Values estimated by a neural network for possibly hypothetical materials (not simulated directly).

Calculations on the crystalline Ta₃Be/amorphous Al₂O₃ interface with ML-DFT (r2SCAN) (remark: a learned potential made the glass; this method failed a lab check) yield a Φm,eff of 3.92 eV.
With ML-r²SCAN+rVV10 with HSE06 band edges, we obtain for a nitrogen-on-sulfur substitution (N_S) in Bi₂S₃ (space group Pnma) (Δμ at the growth limit of lowest defect ΔHf) (remark: further charges may be stable) a midgap formation energy of 2.78 eV.
Calculations on a (101)-oriented C₂Hf₅ surface (space group P222₁) with an ML model of the study of adsorption in HSE06 (starting from r²SCAN's structures) yield a HSE06 adsorption energy of O of -3.59 eV.
With ML-DFT (r2SCAN), we obtain for Ca₃S₈ScY₃ (space group R3̄m) a bulk modulus K of 70 GPa.
With ML-DFT (r2SCAN), we obtain for Cs₂FHO (space group P2₁/m) (at T = 300 K) a phonon thermal conductivity of the isotopically pure crystal of 0.89 W/m·K.
With ML-DFT (r2SCAN), we obtain for NaMn2Se2 (space group I4/mmm) an enthalpy of formation of -0.93 eV/atom.
With ML-DFT (r2SCAN), we obtain for a-Si₂₁.₁Zr₆.₇W₄.₂O₆₈.₁ (remark: a learned potential made the glass) a low-frequency dielectric constant of 6.28.
With ML-r²SCAN+rVV10 with HSE06 band edges, we obtain for CuPd(110) on LiCl(110) (rock salt structure) a ΦBn of 4.09 eV.
Calculations on BiGa on amorphous HfO2 with 2 O/nm² between them with ML-DFT (r2SCAN) (remark: a learned potential made the glass) yield a work per unit area to separate the interface without relaxation of 1.63 J/m^2.
With ML-DFT (r2SCAN), we obtain for a (001)-oriented GaMn₂Nb surface (space group P4/mmm) a work function Φ of 4.12 eV.
Calculations on Hg₃O₁₇Se₃W₃ (space group I4₁/a) with ML-hybrid DFT (HSE06) yield an estimated VBM–CBM gap of 3.60 eV.
With ML-DFT (r2SCAN), we obtain for WRh₃ on top of InGaAs₂ (001) a specific interfacial energy of 0.73 J/m^2.